Estimated by a model fitted to DFT

Task: estimate the surrogate HSE06 result for the B_In-Se_O pair in bixbyite In2O3 [Ia-3].
Answer: binding energy of the +6 complex 2.27 eV